Estimated by a model fitted to DFT

crystal, theory, remark, result
P63/mmc PtSb(10-10) on P-4m2 AlInP2(100) [zincblende (110)], ML-r2SCAN+rVV10, this method failed a lab check: work of separation, work of separation (WoS) 1.43 J/m^2
Fd-3m TiW(110) [bcc (110)] on P2/c InNbO4(110), ML-r2SCAN+rVV10, this method failed a lab check: work of separation, work of separation (WoS) 2.94 J/m^2
Al(111) on CoSi(110) (FeSi structure), ML-r2SCAN+rVV10, "this method has passed no lab check, and failed one on pairs that react", interfacial cleavage energy 2.3 J/m^2
Zr3Si(110) on top of CaWO4(001), ML-r2SCAN+rVV10, this method failed a lab check: work of separation, work of separation (WoS) 2.1 J/m^2